All values below are estimates from a machine-learned model of what the named method would give, not calculations or measurements. Some random noise has been added.

Checked the ML-hybrid DFT (HSE06) Eb (neutral pair from neutral constituents, energy released on pairing) for the Ga_Ge–Fe_Ge complex in zincblende Si₀.₅Ge₀.₅ (alloy with ordered site occupancy) and got 0.6 eV.
[ML-hybrid DFT (HSE06)] The binding energy (positive if they attract) (between neutral defects) for a vacancy of Ti next to interstitial Mo in rutile TiO2 (P42/mnm) is 9.6 eV.
In the ML-r2SCAN+rVV10 description of the Cu(111)/B<sub>2</sub>O<sub>3</sub>(01-11) (trigonal boria type) boundary decorated with boron impurities at 9.0e14 cm⁻² (remark: this method failed a lab check: a work of adhesion's change between two substrates), the relaxed separation work (lower of the values for leaving the impurity on the film or on the substrate) is about 0.37 J m-2.
The ML-DFT (r2SCAN) value of the segregation energy (minimum dopant energy over interface sites minus its energy within the semiconductor) for an interface between W and Ge(110) containing substitutional silicon (remark: an idealized interface) is about -0.3 eV.
This section concerns the gallium-on-Si substitution at the boundary between Si(111) and a film of ZrIr<sub>3</sub> (relaxed from COD 1523584) (remark: an idealized interface), whose segregation energy (final minus initial energy as the dopant leaves the semiconductor interior for the best interface site) in ML-DFT (r2SCAN) is about -0.5 eV.
The best-site segregation energy for an interface between BaSi and Si(100) containing a single sodium interstitial (remark: an idealized interface), according to ML-DFT (r2SCAN), is -1.7 eV.
If you need the binding energy E_b for neutral defects (> 0 is attractive) for N on Se's site next to interstitial Nb in 2H-WSe2 (P63/mmc), ML-hybrid DFT (HSE06) gives 3.0 eV.
[ML-hybrid DFT (HSE06)] The interstitial-to-cluster binding energy for the complex formed when interstitial molybdenum joins a monovacancy with four Sn substituted in its first shell in diamond cubic Si (remark: all defects neutral) is 1.7 eV.
The ML-hybrid DFT (HSE06) functional places the pair binding energy (neutral pair from neutral constituents, > 0 is attractive) for a complex of a substitutional Hf impurity at the Cu site and a substitutional Au impurity at the Cu site in cuprite Cu2O at 0.7 eV.
ML-r2SCAN+rVV10 predicts the relaxed film-substrate work of separation for Re(0001) deposited over fluorine at a coverage of 1/2 ML on Pb-terminated PbTiO<sub>3</sub>(100) (tetragonal perovskite type) (remark: this method failed a lab check: a work of adhesion's change between two substrates) to be about 1.1 J m-2.
Turning to interstitial sodium bound to the BiV complex in α-Ge, the ML-hybrid DFT (HSE06) attachment energy (one extra neutral interstitial joining a neutral cluster, positive if bound) amounts to 1.5 eV.
With ML-DFT (r2SCAN), the relaxed work of separation for Cu(001) bonded to SiC(11-20) (4H structure) with 0.44 ML of aluminum in between (remark: not checked against measurements) is 2.3 J m-2.
[ML-hybrid DFT (HSE06)] The Eb (neutral defects, energy released on pairing) for the (P_N + Pt_i) complex in β-Si3N4 (P63/m, No. 176) is 1.5 eV.
Going by ML-hybrid DFT (HSE06), the binding energy (positive if they attract) (between neutral defects) for O on Si's site next to P on Ge's site in zinc-blende SiGe (F-43m, an ordered alloy) should be 1.48 eV.
With the ML-hybrid DFT (HSE06) functional, the binding energy Eb (positive if bound) for neutral pair from neutral constituents for the Sn_{Ge}-Nb_{Si} complex in zincblende SiGe (modeled as an ordered alloy) works out to 0.0 eV.
If ML-hybrid DFT (HSE06) is used for Ba on Ge's site next to interstitial Ag in zinc-blende SiGe (F-43m, an ordered alloy), the resulting binding energy (positive if they attract) (between neutral defects) is 2.37 eV.
Our ML-hybrid DFT (HSE06) estimate of the binding energy (neutral defects, isolated defects minus complex) for the (v<sub>O</sub>–Pt<sub>Zr</sub>) defect complex in monoclinic zirconia is 4.73 eV.
ML-DFT (r2SCAN) | an interface between RhTe<sub>2</sub> and Ge(110) containing a substitutional selenium atom (remark: an idealized interface) | interfacial segregation energy (energy at the preferred interface site, taking the semiconductor interior as zero) | -1.7 eV
